Neural-network predictions for real and hypothetical materials (not calculations)

At the ML-r2SCAN level, the In–Zr antisite pair in ZrNi9In2 [#166] (charge: 0) shows an E_f (close antisite pair) of 0.46 eV.
At the ML-r2SCAN+rVV10 level, the (10-10) SrZnAsF surface [#166] shows a surface energy per unit area of 0.77 J/m^2.
At the ML-HSE06 level, Zr8OsW15O64 [#146] shows a predicted energy band gap of 2.26 eV.
According to ML-r2SCAN+rVV10 with HSE06 band edges, 1L GaTe in contact with Cd (10-10) (remark: this method failed a lab check) has an n-type Schottky barrier height of 0.53 eV.
At the ML-r2SCAN+rVV10 with HSE06 band edges level, Zr3GeO8 (103) [I-42m] contacted by Nb4AlC3 (0001) [P63/mmc] (remark: this method failed a lab check) shows an n-type Schottky barrier height of 1.41 eV.
According to ML-r2SCAN+rVV10, the (102) FrAu2Cd2 surface [#139] has a WF of 3.07 eV.
At the ML-r2SCAN level, CaY7Ta3SO22 [P21/c] (remark: without LO-TO splitting) shows a highest phonon wavenumber at q = 0 (without LO–TO splitting) of 925 cm-1.
According to ML-r2SCAN with HSE06 band edges, Cl_O in GeSi2O6 [#15] (remark: further charges may be stable) has a (0/-1) thermodynamic transition level above the valence band edge of 4.49 eV.
At the ML-HSE06 level, Sr4ScPd3Rh4 [#129] shows a predicted energy band gap of 0.00 eV.
At the ML-r2SCAN+rVV10 with HSE06 band edges level, Zr(0001) on Ta2O5(111) (B-type pentoxide structure) shows an n-type Schottky barrier height of 0.59 eV.
According to ML-r2SCAN, the (120) CaNi3O4 surface [#31] has a surface energy per unit area of 1.01 J/m^2.
At the ML-r2SCAN level, CaB9C [#166] shows a m_e* of 0.44 m_0.
According to ML-r2SCAN+rVV10, the Bi–Ge antisite pair in Bi4GeS7 [#164] (charge: 0) has an E_f (close antisite pair) of -0.03 eV.
According to ML-r2SCAN, a TiSb contact to Ge (111) has an interfacial energy of 0.62 J/m^2.
At the ML-r2SCAN with HSE06 band edges level, I_Se in TlNi2Se3 [#164] (optimal growth conditions for forming the defect) (remark: further charges may be stable) shows a defect formation energy with E_F halfway between the VBM and CBM of 1.33 eV.
At the ML-r2SCAN level, Ca6GaCu2 [#148] shows a predicted energy band gap of 0.00 eV.